Machine-learning estimates, not calculations

{"formula": "InGaZnO4", "sg": "P2/m", "case": "Sr on In's site next to Zn on Ga's site, an ordered alloy", "xc": "ML-estimated HSE06", "binding energy (positive if they attract) (Sr_In(-1) + Zn_Ga(0) → Sr_In–Zn_Ga(-1)) [eV]": 0.13}
{"formula": "diamond (C)", "case": "gallium–zinc complex (Ga_{C}–Zn_{C})", "xc": "ML-estimated HSE06", "binding energy (positive if they attract) (Fermi level at the valence band's top) [eV]": 4.02}
{"formula": "diamond cubic Si", "sg": "Fd-3m", "case": "manganese–sodium complex (Mn_{i}–Na_{i})", "xc": "estimated HSE06", "binding energy (positive if they attract) (between neutral defects) [eV]": 0.35}
{"formula": "monoclinic HfO2", "sg": "P21/c", "case": "Ba on Hf's site next to interstitial Ni", "xc": "surrogate HSE06", "remark": "shallow levels aren't counted", "transition level above valence band (+3/+2) [eV]": 0.65}